Surrogate-model predictions

formula & theory & remark & work of separation W_sep [J/m²] \\
\hline
P63/mmc PtSn(10-10) on P213 PtAl(110) & ML-predicted r2SCAN+rVV10 & - & 2.65 \\
bcc W(110) on a monoclinic CoGe(110) substrate & ML-predicted r2SCAN+rVV10 & - & 4.64 \\
Re(0001)/VSi-terminated V3Si(001) (A15 structure) interface & ML-predicted r2SCAN+rVV10 & this method has passed no lab check, and failed one on pairs that react & 5.53 \\
zircon-type CaCrO4(101) on an orthorhombic P2O5(100) substrate & ML-predicted r2SCAN+rVV10 & - & 0.34 \\
rhombohedral KNdTe2(10-14) on a cubic SnTe(110) substrate & ML-predicted r2SCAN+rVV10 & - & 0.48 \\
rhombohedral MoB2(10-14) on a cubic SrSe(100) substrate & ML-predicted r2SCAN+rVV10 & this method failed a lab check: work of separation & 0.91 \\
body-centered tetragonal In(110) on a CsCl-type LiTl(111) substrate & ML-predicted r2SCAN+rVV10 & - & 1.17 \\
rhombohedral AlF3(0001) on a tetragonal CdAs2(100) substrate & ML-predicted r2SCAN+rVV10 & - & 0.79 \\
tetragonal PbClF(001) on a cubic MgAl2O4(100) substrate & ML-predicted r2SCAN+rVV10 & - & 1.05 \\
monoclinic As2Se3(010) on a cubic TiNiSn(110) substrate & ML-predicted r2SCAN+rVV10 & - & 1.73 \\
hexagonal Hf5Al3N(0001) on a FeB-type ZrGe(001) substrate & ML-predicted r2SCAN+rVV10 & - & 3.23 \\
NiAl(110)/Ta-terminated Ta2N(10−11) (ε-Fe2N structure) interface & ML-predicted r2SCAN+rVV10 & this method has passed no lab check, and failed one on pairs that react & 3.97 \\
Cmcm YSi(111) on Pnma LaScO3(001) & ML-predicted r2SCAN+rVV10 & this method failed a lab check: work of separation & 1.81 \\
I4/mcm Nb5Si3(100) on C2/c Ta2O5(111) & ML-predicted r2SCAN+rVV10 & this method failed a lab check: work of separation & 2.22 \\
tetragonal Mo5Si3(110) on a monoclinic MgV2O6(001) substrate & ML-predicted r2SCAN+rVV10 & this method failed a lab check: work of separation & 1.79 \\
B2 ErMg(111) on a hexagonal Ta2GaC(0001) substrate & ML-predicted r2SCAN+rVV10 & - & 3.5 \\
CsCl-type NdCd(110) on a hexagonal YCuO2(10-10) substrate & ML-predicted r2SCAN+rVV10 & this method failed a lab check: work of separation & 1.38 \\
P63/mmc TaS2(0001) on C2/c BiVO4(110) & ML-predicted r2SCAN+rVV10 & this method failed a lab check: work of separation & 0.34 \\
tetragonal V5Si3(101) on a monoclinic Nb2Se(100) substrate & ML-predicted r2SCAN+rVV10 & - & 2.85 \\
Fm-3m Rh(100) on Pnma Pd3B(001) & ML-predicted r2SCAN+rVV10 & - & 3.92 \\
hexagonal TiB2(10-12) on an orthorhombic Ba3P4(110) substrate & ML-predicted r2SCAN+rVV10 & this method failed a lab check: work of separation & 2.33 \\
tetragonal TaP(001) on an orthorhombic AuSn4(001) substrate & ML-predicted r2SCAN+rVV10 & - & 2.83 \\
rock-salt ThP(100) on an orthorhombic Hf3AlN(021) substrate & ML-predicted r2SCAN+rVV10 & - & 2.35 \\
trigonal CaCd2As2(0001) on a rhombohedral TlBiS2(10-11) substrate & ML-predicted r2SCAN+rVV10 & - & 0.49 \\
trigonal Ti3O(0001) on an α-Ga(001) substrate & ML-predicted r2SCAN+rVV10 & - & 3.47 \\
β-WP2(010) on a cubic RuGe(100) substrate & ML-predicted r2SCAN+rVV10 & this method failed a lab check: work of separation & 2.66 \\
Im-3m Nb(100) on I-42d AgAlSe2(101) & ML-predicted r2SCAN+rVV10 & this method failed a lab check: work of separation & 2.64 \\
rhombohedral NaErS2(10-14) on a cubic TiCoSb(110) substrate & ML-predicted r2SCAN+rVV10 & - & 1.02 \\
perovskite Ti3AlC(100) on an orthorhombic KAs(001) substrate & ML-predicted r2SCAN+rVV10 & this method failed a lab check: work of separation & 0.83 \\
Cd(0001)/Ti-terminated Ti2AlN(0001) (211 MAX structure) interface & ML-predicted r2SCAN+rVV10 & this method has passed no lab check, and failed one on pairs that react & 3.05 \\
fcc Ag(110) on a cubic Ta3Al2C(110) substrate & ML-predicted r2SCAN+rVV10 & - & 2.99 \\
tetragonal Nb5Si3(110) on a cubic ScNiSb(110) substrate & ML-predicted r2SCAN+rVV10 & this method failed a lab check: work of separation & 2.76 \\